Estimates, from a fitted model

For each compound: ML-estimated modulus of elasticity [GPa]; ML-estimated Debye θ [kelvin]; ML-estimated volume per atom [Å^3]
Tm2Lu2Al2Si6O21 196, 555, 12.11
Ti0.72W0.28C 513, 793, 10.26
ZnTiNi2Sb1.8P0.2 134, 330, 17.02
Nb2SnO 151, 292, 15.96
Ti7Nb3Hf7N3 (Fm-3m, cubic) 199, 306, 16.94
Ti0.28Ta0.621Mo0.069V0.03C (Fm-3m, cubic) 499, 640, 10.83
Ti2Co2Tl 163, 332, 15.20
Eu2Au 34.6, 134, 33.4
Er0.6337Si0.0334Yb0.667Lu0.667Ge2O7 169, 425, 13.00
Al1.29Pd2.71 160, 317, 14.26
GeMo5As5 200, 382, 17.04
Na3MnGe6Si6 85, 350, 20.2
Al13Zn126 107, 329, 15.13
K2Se1.9S0.1 21.0, 180, 34.9
Au2Cu (P-62m) 98, 206, 15.36
Ti3Si0.42Ge0.58C2 317, 728, 12.15
Nb0.108Ta0.432Fe0.37Al0.09 253, 348, 15.02
Pd0.12Au0.88 90, 176, 16.62
Ti0.79Nb0.21C 482, 868, 10.62
CoAlPt2 239, 322, 13.66
Sn7S 48.8, 174, 26.9
Hf0.16Nb0.84B2 536, 809, 9.11
Fe0.5985Ru0.0315Ni0.32Co0.05 171, 404, 11.92